Within ML-r2SCAN, a (100)-oriented cubic Hf3Mn2C surface in P4132 is found to have a surface formation energy of 2.13 J m-2.

Within ML-r²SCAN+rVV10, amorphous S0.45Ge0.22Sn0.2Sb0.13 (remark: a learned potential made the glass) is found to have a ρ of 4.47 g/cm³.

Within ML-HSE06, hydrogen in an interstitial position in layered lithium niobite (remark: further charges may be stable) is found to have an ε(+/0) − E_v of 1.71 eV.

monoclinic Cu2GeSe3(010) on top of half-Heusler HoNiSb(110), coincidence cell 2 was studied in ML-r²SCAN+rVV10 (remark: this method failed a lab check), where its work of interfacial separation equals 1.50 J m-2.

Within ML-r2SCAN, a (001)-oriented tetragonal BaGa3Al surface in I4mm is found to have a surface formation energy of 0.92 J m-2.

Within ML-RPBE, a (010)-oriented orthorhombic La12Ni5Bi surface in Immm is found to have a HCOO adsorption energy using the revised PBE functional of Hammer, Hansen and Nørskov of -3.37 eV.

crystalline ReZr on amorphous ZrO2 with 4.5 O/nm² between them was studied in ML-r2SCAN (remark: a learned potential made the glass; this method failed a lab check), where its effective work function of the metal on the dielectric equals 3.59 eV.

Within ML-r2SCAN, monoclinic Mg8Ti6Al3In3Ga4 in C2 is found to have a bulk modulus B_0 of 75 GPa.

Within ML-r²SCAN+rVV10, amorphous Sb0.55Se0.35Te0.1 (remark: a learned potential made the glass) is found to have a ρ of 5.66 g/cm³.

Within ML-r2SCAN, Be7Co10TcO24 in C2/m is found to have a bulk modulus B_0 of 231 GPa.

bilayer TiBr2 was studied in ML-r²SCAN+rVV10 (remark: this method failed a lab check), where its interlayer separation energy equals 0.201 J m-2.

monoclinic Se16H11F3O in C2/c was studied in ML-HSE06, where its predicted E_gap equals 2.46 eV.

Within ML-r²SCAN+rVV10 with HSE06 band edges, Fm-3m SrSe(100) on Ama2 Sr2GeSe4(100) is found to have a valence band offset ΔE_v (positive if lower in Sr2GeSe4) of 0.54 eV.

rhombohedral Ag2ZnPtS4 in R-3m was studied in ML-r²SCAN+rVV10, where its bulk modulus B_0 equals 95 GPa.

amorphous Si67P20La8Zn5 oxide was studied in ML-r²SCAN with HSE06's shift (remark: a learned potential made the glass; this method failed a lab check), where its predicted Tauc bandgap E_g equals 6.78 eV.

the junction between Ca0.5Pb0.5SnO3 and CaHfO3 on a (001) PbSnO3 substrate was studied in an ML model of a dielectric-dependent hybrid with spin–orbit coupling (remark: this method failed a lab check), where its valence band offset ΔE_v (positive if lower in CaHfO3) equals 1.06 eV.